Estimates, from a fitted model

# ML-estimated second-order elastic constant C11 [GPa]; ML-estimated formation enthalpy [eV/atom]; ML-estimated elastic modulus [gigapascals]
Rb2AgBiBr6: 40.1 -1.22 22
TlRbBr4: 18.4 -1.08 12
Al0.15Ga0.85AsO4: 57 -1.88 58
Y3Cu22: 162 -0.15 120
Pb3K2Se4: 46.3 -0.77 32
Sn0.8Co0.2: 136 -0.09 110
YRh2Ge2C0.96N0.04: 239 -0.62 160
AgErI3Cl: 35.0 -1.36 23
Nb3.81Ge0.19: 255 -0.08 110
SnS0.2Se1.8: 105 -0.44 48
Al0.8Co6.1936Cu0.1264W0.88: 289 -0.10 270
SnSc2: 136 -0.74 120
Sb7Au3: 122 -0.06 76
Al0.98Ti0.02PO4: 62 -3.00 65
V0.4Ta0.6N: 597 -1.21 490
Pd2AlMn: 157 -0.67 110
ordered Al0.25Ga0.75Sb: 89 -0.24 79
Fe0.97Lu0.03: 210 0.01 190
CaRe2O8 (P-3m1): 51 -2.03 37
LaGe1.5Si0.5: 113 -0.72 90
MnAl2: 199 -0.22 180
RuNbV: 362 -0.27 250
Ag0.79Sn0.21: 115 -0.02 70
CrRbO2 (R-3m): 239 -2.09 180